ML estimates for materials that may not exist:

ML-r2SCAN+rVV10 run on amorphous Hf-doped SiO2 (20 cation % Hf) (remark: a learned potential made the glass) finished: E-modulus = 69 GPa
ML-r2SCAN+rVV10 run on amorphous Hf-Pb-O (cation ratio Hf:Pb = 77:23) (remark: a learned potential made the glass) finished: E-modulus = 102 GPa
ML-r2SCAN+rVV10 run on amorphous titanium lanthanum germanium oxide (Ti0.67La0.27Ge0.06O1.865) (remark: a learned potential made the glass) finished: E-modulus = 104 GPa
ML-r2SCAN+rVV10 run on amorphous Si46P30Hf20B4 oxide (remark: a learned potential made the glass) finished: E-modulus = 64 GPa